crystal; symmetry; system; functional; enthalpy of solution from the pure element [eV]
Nb; Im-3m; dilute Rh solute; ML-DFT (r2SCAN); -1.4
Ta; P63/mmc; chromium dissolved at low concentration; ML-DFT (r2SCAN); 0.4
Ti; Im-3m; magnesium dissolved at low concentration; ML-DFT (r2SCAN); 0.6
Ru; P4132; cobalt dissolved at low concentration; ML-DFT (r2SCAN); 0.4
Pd; P63/mmc; tin dissolved at low concentration; ML-DFT (r2SCAN); -1.9
Fe; Fm-3m; vanadium dissolved at low concentration; ML-DFT (r2SCAN); -0.4
W; Im-3m; gold dissolved at low concentration; ML-DFT (r2SCAN); 2.0
P; R-3m; tin dissolved at low concentration; ML-r²SCAN+rVV10; 0.8
face-centered cubic Au; -; copper dissolved at low concentration; ML-DFT (r2SCAN); 0.0
body-centered cubic Mo; -; manganese dissolved at low concentration; ML-DFT (r2SCAN); 0.2